Machine-learning estimates, not calculations

[ML-estimated HSE06] SiC, vacancy-assisted Ru on Si sites (with V_Si), q = +1, 4H: activation energy for migration = 5.5 eV